Within ML-DFT (r2SCAN), Ca₃Zn₂Ga₃B₄Se₄ (#17) is found to have an effective mass of holes of 0.6 m_0.
Within ML-DFT (r2SCAN), NaVN₂ (#155) is found to have an effective mass of holes of 1.0 m_0.
LiMgAl₇P₈ (#216) was studied in ML-DFT (r2SCAN), where its effective mass of holes equals 0.9 m_0.
MgPu₂O₂(PO₄)₂ (#1) was studied in ML-r2SCAN+U, where its effective mass of holes equals 12 m_0.
Within ML-r2SCAN+rVV10, C₁₂H₁₂Cl₄Ag₂As₆ (#15) is found to have an effective mass of holes of 4 m_0.
Within ML-r2SCAN+rVV10, C₁₂H₁₆TlBF₄N₄O₂ (#81) is found to have an effective mass of holes of 7 m_0.
Within ML-DFT (r2SCAN), SrTb₂O₄ (#62) is found to have an effective mass of holes of 3.1 m_0.
UP₂S₆ (#84) was studied in ML-r2SCAN+rVV10, where its effective mass of holes equals 6 m_0.
Within ML-r2SCAN+rVV10, Rb₄H₂BrCl (#10) is found to have an effective mass of holes of 11 m_0.
Within ML-DFT (r2SCAN), KClI (I4/mmm) is found to have an effective mass of holes of 1.7 m_0.
Within ML-r2SCAN+rVV10, C₄H₅N₃S (#14) is found to have an effective mass of holes of 6 m_0.
BeTiF₆ (#225) was studied in ML-DFT (r2SCAN), where its effective mass of holes equals 2.9 m_0.
LiBe₂Tl₃RuCl₁₂ (#2) was studied in ML-r2SCAN+rVV10, where its effective mass of holes equals 8 m_0.
SrTa6O16 (Cm) was studied in ML-DFT (r2SCAN), where its effective mass of holes equals 4 m_0.
Cs₂Te₂ (#71) was studied in ML-r2SCAN+rVV10, where its effective mass of holes equals 1.0 m_0.
Within ML-DFT (r2SCAN), BaCu3O4 (Cmmm) is found to have an effective mass of holes of 1.0 m_0.
Cd₄Te₃I₂ (#119) was studied in ML-r2SCAN+rVV10, where its effective mass of holes equals 0.7 m_0.
Within ML-r2SCAN+rVV10, Si₂₀H₂₂As₄O₆ (#82) is found to have an effective mass of holes of 3 m_0.
Within ML-DFT (r2SCAN), ZnFe₂(SeO₄)₄ (#2) is found to have an effective mass of holes of 13 m_0.
Rb₂Li₄ErBr₆Cl₃ (#63) was studied in ML-r2SCAN+rVV10, where its effective mass of holes equals 2.2 m_0.
RaPbO(BO₃) (#62) was studied in ML-r2SCAN+U, where its effective mass of holes equals 3.2 m_0.
RbLiO (#160) was studied in ML-r2SCAN+rVV10, where its effective mass of holes equals 4 m_0.
NaNb₃Ti₄O₁₆ (#11) was studied in ML-DFT (r2SCAN), where its effective mass of holes equals 7 m_0.
Within ML-DFT (r2SCAN), CsLiAs₆S₁₆ (#147) is found to have an effective mass of holes of 2.9 m_0.